Neural-network predictions (not simulated directly).

## interface of InxAl1−xP (x = 0.9375) with GaAs1−xPx (x = 0.1875), (001) orientation, at the in-plane lattice constant of InAs
ML-HSE06 + SOC results
remark: this method failed a lab check
conduction band offset Ec(second layer) − Ec(first layer): -0.23 eV